ML estimates (not calculations).

According to ML-DFT (r2SCAN), ErAgAs2 (space group Ibam) has a ρ(300 K) of 30.4 uOhm cm.

At the ML-DFT (r2SCAN) level, Zr2S (space group P6_3/mmc) shows a ρ(300 K) of 54 uOhm cm.

According to ML-DFT (r2SCAN), Sc4NiAg3 (space group Pmmm) has a ρ(300 K) of 21.3 uOhm cm.

At the ML-DFT (PBEsol) level, LaYCrB14 (space group Amm2) shows a ρ(300 K) of 28.7 uOhm cm.